Machine-learning estimates:

[ML-r2SCAN+rVV10] amorphous Fe48Al30Y17B5 oxide (remark: a learned potential made the glass): formation energy per atom (E_form) = -2.82 eV/atom
[ML-HSE06] NaLi2YBr6 in R3, No. 146: predicted band gap E_g = 5.56 eV
[ML-r2SCAN+U] KMn(CO3)F in P42mc, No. 105: hole mass = 6.2 m₀
[ML-r²SCAN] Ba3Ti6NiTe17 in I4/mmm, No. 139: E_form = -0.99 eV/atom
[ML-r2SCAN and HSE06] pyrochlore Cd2Ru2O7: static relative permittivity = 41.0
[ML-r²SCAN] PdCu on Si(001), with segregated Al: specific interfacial energy = -0.91 J/m^2
[ML-r²SCAN] amorphous Ta5As31Te64 (remark: a learned potential made the glass): total dielectric constant (electronic + ionic) = 27.4
[ML-r²SCAN] Hf3Ga2Mo3N9 in R3, No. 146: E_form = -0.96 eV/atom
[ML-r2SCAN+rVV10] cubic Ir3Ge7(110)/monoclinic ScAl3N4(010) [wurtzite (11-20)] junction (remark: this method failed a lab check): W_sep = 1.66 J/m^2
[ML-HSE06+SOC] Al0.25In0.75As/In0.5625Al0.1875Ga0.25As0.8125Sb0.1875 heterojunction on a (110) GaSb substrate (remark: this method failed a lab check): valence band offset (In0.75Al0.25As relative to In0.5625Al0.1875Ga0.25As0.8125Sb0.1875) = -0.20 eV
[ML-r2SCAN+rVV10] Ag2Si2Se in I4cm, No. 108: predicted band gap E_g = 0.00 eV
[ML-r²SCAN] Ca2Au4Zn3 in Cmce, No. 64: E_form = -0.57 eV/atom
[ML-r2SCAN+rVV10] Sr2PBr in R-3m, No. 166: hole mass = 3.8 m₀
[ML-HSE06] MgGeF6 in R-3, (01-12) surface, from the bulk band edges: ionization energy = 12.06 eV
[ML-r²SCAN] LaMn4Fe4Si7W2 in Amm2, No. 38: compression modulus = 144 GPa
[ML-r²SCAN] amorphous Si0.7B0.18Al0.12O1.715N0.09 (remark: a learned potential made the glass): total dielectric constant (electronic + ionic) = 4.13